- NbO2F (P-1, #2), O monovacancy (VO): ML-DD-RSH-CAM (remark: further charges may be stable) transition level above valence band (0/-1) 4.98 eV
- HfV4O11 (R3m, #160): ML-r²SCAN predicted band gap 0.26 eV